At the ML-r2SCAN with HSE06's shift level, amorphous Ge55Al31Zr14 oxide (remark: a learned potential made the glass; this method failed a lab check) shows a predicted optical gap E_opt from Tauc extrapolation of 4.88 eV. According to ML-r2SCAN with HSE06's shift, amorphous zinc tungsten germanium oxide (W/(Zn+W+Ge) = 0.21, Ge/(Zn+W+Ge) = 0.2) (remark: a learned potential made the glass; this method failed a lab check) has a predicted optical gap E_opt from Tauc extrapolation of 3.97 eV. At the ML-r2SCAN with HSE06's shift level, a-Ge–Si–As–Te (30 at.% Ge, 10 at.% Si, 18 at.% As and 42 at.% Te) (remark: a learned potential made the glass; this method failed a lab check) shows a predicted optical gap E_opt from Tauc extrapolation of 0.60 eV. According to ML-r2SCAN with HSE06's shift, a-Ge–Sb–Te (4 at.% Ge, 32 at.% Sb and 64 at.% Te) (remark: a learned potential made the glass; this method failed a lab check) has a predicted optical gap E_opt from Tauc extrapolation of 0.63 eV. According to ML-r2SCAN with HSE06's shift, amorphous aluminum silicon barium oxide (Si/(Al+Si+Ba) = 0.39, Ba/(Al+Si+Ba) = 0.16) (remark: a learned potential made the glass; this method failed a lab check) has a predicted optical gap E_opt from Tauc extrapolation of 6.24 eV. According to ML-r2SCAN with HSE06's shift, a-HfYON (30.4 at.% Hf, 9.6 at.% Y, 30 at.% O and 30 at.% N) (remark: a learned potential made the glass; this method failed a lab check) has a predicted optical gap E_opt from Tauc extrapolation of 3.22 eV. At the ML-r2SCAN with HSE06's shift level, a-Ge–Te–S (6 at.% Ge, 47 at.% Te and 47 at.% S) (remark: a learned potential made the glass; this method failed a lab check) shows a predicted optical gap E_opt from Tauc extrapolation of 0.77 eV. At the ML-r2SCAN with HSE06's shift level, a-SiBAlON (34.5 at.% Si, 5.1 at.% B, 2.5 at.% Al, 12.7 at.% O and 45.1 at.% N) (remark: a learned potential made the glass; this method failed a lab check) shows a predicted optical gap E_opt from Tauc extrapolation of 4.65 eV. According to ML-r2SCAN with HSE06's shift, amorphous P33Ti30In24Te13 oxide (remark: a learned potential made the glass; this method failed a lab check) has a predicted optical gap E_opt from Tauc extrapolation of 4.06 eV. At the ML-r2SCAN with HSE06's shift level, a-Sn–As–Sb–Se (11 at.% Sn, 54 at.% As, 5 at.% Sb and 30 at.% Se) (remark: a learned potential made the glass; this method failed a lab check) shows a predicted optical gap E_opt from Tauc extrapolation of 0.69 eV. According to ML-r2SCAN with HSE06's shift, amorphous zirconium zinc aluminum boron oxide (Zn/(Zr+Zn+Al+B) = 0.15, Al/(Zr+Zn+Al+B) = 0.12, B/(Zr+Zn+Al+B) = 0.06) (remark: a learned potential made the glass; this method failed a lab check) has a predicted optical gap E_opt from Tauc extrapolation of 5.17 eV. At the ML-r2SCAN with HSE06's shift level, amorphous zirconium titanium tantalum niobium oxide (Ta/(Zr+Ti+Ta+Nb) = 0.17, Ti/(Zr+Ti+Ta+Nb) = 0.16, Nb/(Zr+Ti+Ta+Nb) = 0.12) (remark: a learned potential made the glass; this method failed a lab check) shows a predicted optical gap E_opt from Tauc extrapolation of 4.38 eV. According to ML-r2SCAN with HSE06's shift, amorphous Bi72Cu28 oxide (remark: a learned potential made the glass; this method failed a lab check) has a predicted optical gap E_opt from Tauc extrapolation of 2.98 eV. According to ML-r2SCAN with HSE06's shift, a-Zn–Te–Se (59 at.% Zn, 26 at.% Te and 15 at.% Se) (remark: a learned potential made the glass; this method failed a lab check) has a predicted optical gap E_opt from Tauc extrapolation of 1.66 eV. According to ML-r2SCAN with HSE06's shift, amorphous calcium titanium zirconium hafnium oxide (Ti/(Ca+Ti+Zr+Hf) = 0.19, Zr/(Ca+Ti+Zr+Hf) = 0.12, Hf/(Ca+Ti+Zr+Hf) = 0.05) (remark: a learned potential made the glass; this method failed a lab check) has a predicted optical gap E_opt from Tauc extrapolation of 4.74 eV. According to ML-r2SCAN with HSE06's shift, amorphous P10Se66S24 (remark: a learned potential made the glass; this method failed a lab check) has a predicted optical gap E_opt from Tauc extrapolation of 1.66 eV.